Machine-learning estimates, not calculations

[ML-predicted r2SCAN+rVV10] FePd (001) on a LaPt2 (110) substrate: work of separation W_sep = 3.3 J/m2
[ML-predicted r2SCAN+rVV10] PtCoO2 (0001) on a HoRh (110) substrate: work of separation W_sep = 5.2 J/m2
[ML-predicted r2SCAN+rVV10] LaMg (100) on a RbLaS2 (10-14) substrate (remark: this method failed a lab check: work of separation): work of separation W_sep = 0.8 J/m2
[ML-predicted r2SCAN+rVV10] CrSb (0001) on a FeNi3 (111) substrate: work of separation W_sep = 3.4 J/m2
[ML-predicted r2SCAN+rVV10] Ta6S (100) on a PbO (100) substrate (remark: this method failed a lab check: work of separation): work of separation W_sep = 1 J/m2
[ML-predicted r2SCAN+rVV10] ThSe (100) on a Cu2SnTe3 (010) substrate: work of separation W_sep = 1 J/m2
[ML-predicted r2SCAN+rVV10] tetragonal YSi2 (001) on a CaSe (100) substrate (remark: this method failed a lab check: work of separation): work of separation W_sep = 0.5 J/m2
[ML-predicted r2SCAN+rVV10] Pm-3m LuPd(111) on Cmcm YSi(010): work of separation W_sep = 2.3 J/m2
[ML-predicted r2SCAN+rVV10] TiNiSn (110) on a Bi2O2Te (103) substrate: work of separation W_sep = 1.9 J/m2
[ML-predicted r2SCAN+rVV10] C2/m Ga2O3(100) on F-43m TiCoSb(110): work of separation W_sep = 1.2 J/m2
[ML-predicted r2SCAN+rVV10] Cu2SnTe3 (010) on a Si2CN4 (100) substrate (remark: this method failed a lab check: work of separation): work of separation W_sep = 0.4 J/m2
[ML-predicted r2SCAN+rVV10] R-3m CuGaO2(01-12) on Ima2 Sr2In2O5(100): work of separation W_sep = 1.4 J/m2
[ML-predicted r2SCAN+rVV10] LaTe (100) on an AlGaN2 (010) [wurtzite (10-10)] substrate (remark: this method failed a lab check: work of separation): work of separation W_sep = 1.4 J/m2
[ML-predicted r2SCAN+rVV10] HfSiO4 (110) on a TmN (100) substrate: work of separation W_sep = 0.8 J/m2
[ML-predicted r2SCAN+rVV10] BaSnO3 (100) on a LiAlSi (100) substrate: work of separation W_sep = 3.2 J/m2
[ML-predicted r2SCAN+rVV10] Sn (110) on a LiTl (100) substrate: work of separation W_sep = 1.2 J/m2
[ML-predicted r2SCAN+rVV10] 6H SiC (0001)B on a rhombohedral MoS2 (0001) substrate: work of separation W_sep = 0.6 J/m2
[ML-predicted r2SCAN+rVV10] Li2S (110) on a Pb2ZrTiO6 (110) [perovskite (100)] substrate: work of separation W_sep = 0.9 J/m2
[ML-predicted r2SCAN+rVV10] Ga (100) on a FePt (001) substrate: work of separation W_sep = 3.9 J/m2
[ML-predicted r2SCAN+rVV10] Ca (111)–O-ended PdCoO2 (0001) (delafossite structure) interface (remark: this method has passed no lab check, and failed one on pairs that react): work of separation W_sep = 5.3 J/m2
[ML-predicted r2SCAN+rVV10] I4/mmm In(110) on F-43m CuCl(100) (remark: this method failed a lab check: work of separation): work of separation W_sep = 0.7 J/m2
[ML-predicted r2SCAN+rVV10] TmTl (100) on a PdGe (011) substrate: work of separation W_sep = 3.1 J/m2
[ML-predicted r2SCAN+rVV10] I-4 Zr3Te(110) on Fm-3m Al(100): work of separation W_sep = 3.5 J/m2
[ML-predicted r2SCAN+rVV10] YbIn (110) on a TiIr3 (111) substrate: work of separation W_sep = 3.2 J/m2